Estimates, from a fitted model

Columns: ML-estimated temperature of fusion [K]; ML-estimated Debye temperature [K]; ML-estimated polycrystalline bulk modulus [GPa]; ML-estimated formation enthalpy [eV/atom]; ML-estimated heat conductivity [W/m·K]
BrCo<sub>8</sub> (I4/mmm): 1500, 360, 120, -0.07, 30
ScHCl<sub>4</sub>: 510, 194, 11, -1.79, 2.1
K<sub>2</sub>La<sub>4</sub>I<sub>9</sub>Cl<sub>5</sub>: 890, 149, 22, -2.08, 0.56
Sb<sub>8</sub>Se<sub>9</sub>: 890, 192, 41, -0.23, 1.0
Se4Pt: 950, 199, 38, -0.25, 3.5
Al<sub>2</sub>Zn: 850, 386, 76, -0.05, 140
Mn<sub>3</sub>N: 1600, 484, 150, -0.31, 12
ScBr<sub>3</sub> (scandium bromide): 1000, 165, 15, -1.99, 1.7